Properties predicted by machine learning

| crystal | space group | system | theory | remark | result |
|---|---|---|---|---|---|
| HoCo12B6 | R-3m | - | ML-DFT-r2SCAN | - | compression modulus 224 GPa |
| Ag₃IrGa₃ | #12 | - | ML-DFT-r2SCAN | - | formation energy -0.13 eV per atom |
| amorphous Mg48In28Sn15W9 oxide | - | - | ML-r²SCAN with HSE06's shift | a learned potential made the glass; this method failed a lab check | estimated Tauc band gap 3.48 eV |
| C₆Te | #2 | - | ML-DFT-r2SCAN | - | resistivity ρ at 300 K 18.6 μΩ·cm |
| boron orthophosphate (BPO₄) | #82 | Si dopant on a B site (Si(B)), at the chemical potential limit most favorable to the defect | ML-r²SCAN with HSE06 band edges | further charges may be stable | E_form (EF at midgap) 1.13 eV |
| MgAl₂In₂Se₃S₄ | #82 | (100)-oriented surface | ML-r²SCAN+rVV10 | - | valence band maximum below the vacuum level 6.31 eV |
| amorphous Hf0.9In0.1O1.95 on monolayer MoTe2 | - | - | ML-r²SCAN with hybrid band edges | a learned potential made the glass; this method failed a lab check | conduction band offset (CBO, Hf₀.₉In₀.₁O₁.₉₅ relative to MoTe₂) 1.44 eV |
| pyrite-type PtAs₂ (110) covered by hexagonal NiAs (101̄0) | - | - | ML-r²SCAN+rVV10 with HSE06 band edges | this method failed a lab check | electron injection barrier 0.28 eV |
| Mg₂Cd₆GeSe₉ | #43 | - | ML-vdW-DF3-opt2 | - | formation energy -0.63 eV per atom |
| Hf4Zr4PbN6 | Immm | - | ML-DFT-r2SCAN | - | resistivity ρ at 300 K 35.6 μΩ·cm |
| tin(IV) oxide (SnO₂) | #136 | Co dopant on an O site (Co(O)) | ML-DFT-r2SCAN | further charges may be stable | (0/−) level relative to the valence band maximum 2.94 eV |
| Ca2MnTaO6 | P21/m | - | ML-r²SCAN+U | - | estimated Eg 1.06 eV |
| amorphous SiO₂/HfO₂ stack with an oxide layer whose cations are 75% terbium and 25% boron | - | - | ML-DFT-r2SCAN | a learned potential made the glass; this method failed a lab check; the HfO2 is largely crystalline | shift in threshold voltage -0.330 V |
| ordered Cu₃Ta₀.₅Nb₀.₅Se₄ | #216 | W dopant on a Nb site (W(Nb)) | ML-DFT-HSE06 | further charges may be stable | (+/0) level relative to the valence band maximum 1.44 eV |
| Cu2CdSiTe4 | I-42m | (101) surface | ML-DFT-r2SCAN | - | surface formation energy 0.40 J/m2 |
| MgV₃O₇ | #62 | - | ML-DFT-HSE06 | - | estimated Eg 3.68 eV |
| amorphous HfO₂ with an AgHf metal gate, with 7 interfacial O atoms per nm² | - | - | ML-DFT-r2SCAN | a learned potential made the glass | W_sep (unrelaxed) 3.93 J/m2 |
| Ag2ZnSnTe2S2 | C2 | (10-1) surface | ML-DFT-r2SCAN | - | surface formation energy 0.34 J/m2 |
| Pt₂Ge contact on GaN (0001) | - | - | ML-r²SCAN with HSE06 band edges | this method failed a lab check | electron injection barrier 1.35 eV |
| Co2SnIn | Fm-3m | (110) surface | ML-DFT-r2SCAN | - | surface formation energy 1.00 J/m2 |
| Mn | Fm-3m | dilute Ta solute | ML-DFT-r2SCAN | - | heat of solution with respect to the pure elemental solute -0.03 eV |
| amorphous Hf79Al9Lu6Zr6 oxide | - | - | ML-r²SCAN+rVV10 | a learned potential made the glass | energy of formation ΔEf -3.69 eV per atom |
| infinite-layer SrNiO₂ | - | - | ML-PBEsol+U | - | electronic part of the relative permittivity (εel) 6.26 |
| Na3VSe4 | R3c | - | ML-r²SCAN+rVV10 | - | average electron effective mass 3.2 m₀ |
| ordered In₀.₅Al₀.₅ | #12 | neutral Al-site vacancy (V(Al)), Al-rich growth conditions | ML-DFT-r2SCAN | - | defect formation energy 0.24 eV |
| 1L h-BN/TiC (100) interface | - | - | ML-r²SCAN+rVV10 with HSE06 band edges | this method failed a lab check | electron injection barrier 3.08 eV |
| BaP₁₀ | #203 | - | ML-DFT-r2SCAN | - | r2SCAN high-frequency relative permittivity 8.3 |
| Ca₃Tm₂Ga₄S₁₂ | #66 | - | ML-r²SCAN+rVV10 | without LO-TO splitting | highest-frequency Γ mode without LO–TO splitting 413 cm^-1 |
| YB₂ contact on BP (110) | - | - | ML-r²SCAN with HSE06 band edges | this method failed a lab check | electron injection barrier 1.37 eV |
| Y₃Nd₉Pt₉Au₃Sb₁₄As₂ | #146 | - | ML-DFT-HSE06 | 4f levels left out | estimated Eg 0.25 eV |
| amorphous zinc gallium tin oxide (Ga/(Zn+Ga+Sn) = 0.41, Sn/(Zn+Ga+Sn) = 0.09) | - | - | ML-r²SCAN+rVV10 | a learned potential made the glass | energy of formation ΔEf -1.78 eV per atom |
| Sr5La9Mn6 | Pmmn | - | ML-DFT-r2SCAN | - | estimated Eg 0.00 eV |